Ta-doped Au at 800 K; ML-r2SCAN; ΔG_seg (bulk → GB): -0.15 eV
monoclinic Ni4V6O15 in C2/c; ML-r2SCAN; ε_inf: 8.3
monolayer WSi2N4 on Sn(101); ML-r²SCAN+rVV10; unrelaxed work of adhesion: 0.29 J/m²
monoclinic ZnWO4, point defect Al(Zn); ML-HSE06 (remark: further charges may be stable); (+/0) donor level above the valence band: 4.01 eV
Sb(0001) on matlockite-structured LaOCl(001); ML-r²SCAN+rVV10 with HSE06 band edges; ΦBn: 2.00 eV
hexagonal Y5Ge3 in P6_3/mcm, single Ge ↔ Y site swap, charge: 0; ML-r2SCAN; formation energy of a close antisite pair: 5.59 eV
rhombohedral LaInP4S7 in R-3m; ML-r2SCAN; electron effective mass m*: 1.38 m0
monoclinic CdGe4O9 (130) in C2; ML-r2SCAN; E_surf: 1.12 J/m²
TmSe2Sn in P63/mmc; ML-r2SCAN; electron-phonon resistivity at 300 K: 65 μΩ-cm
Sr0.5Ca0.5TiO3/NaSbO3 on BaSnO3(001); an ML model of a dielectric-dependent hybrid + SOC (remark: this method failed a lab check); valence-band offset (Sr0.5Ca0.5TiO3 minus NaSbO3): 0.70 eV
crystalline Ti3AlN4/a-Al2O3; ML-r2SCAN (remark: a learned potential made the glass); unrelaxed W_sep: 1.45 J/m²
amorphous MgHfO3 on SiGe3; ML-r²SCAN with hybrid band edges (remark: a learned potential made the glass; this method failed a lab check); conduction band offset (CBO, barrier for electrons): 2.50 eV
scheelite-type KReO4, point defect C(O); ML-HSE06 (remark: further charges may be stable); (+/0) donor level above the valence band: 3.32 eV
trigonal YAg3Pt3Se3S6 in P-31m; ML-r²SCAN, averaged at 300 K, over all directions; ⟨mh*⟩: 0.81 m0
HfSi2(001) on In6S7(100); ML-r²SCAN+rVV10 (remark: this method failed a lab check); separation work: 1.18 J/m²
monoclinic K3Sr2RuO6 (001) in C2/m; ML-r2SCAN; VBM depth below vacuum: 1.64 eV
KPdPS4 in P42/mnm; ML-r²SCAN+rVV10; E_form: -0.72 eV/atom
amorphous As55Ga13Hf32; ML-r²SCAN+rVV10 (remark: a learned potential made the glass); energy of formation ΔEf: -0.69 eV/atom
monoclinic Ba2LaVO6 (010) in C2/m; ML-r²SCAN+rVV10; VBM depth below vacuum: 4.78 eV
tetragonal SrCuBi2 in P4/nmm; ML-r²SCAN+rVV10; unscreened plasma frequency: 4.86 eV
Ag3Hf on amorphous HfSiO4; ML-r2SCAN (remark: a learned potential made the glass); unrelaxed W_sep: 0.72 J/m²
Sm in P63/mmc, (10-12) surface; ML-r2SCAN; E_vac − EF: 2.93 eV
Al3Sc(111) on BN(110) (zinc blende structure); ML-r²SCAN+rVV10 with HSE06 band edges; ΦBn: 2.70 eV
monoclinic Li12Sn3Se8S4 in P2_1; ML-HSE06; ε_inf: 4.41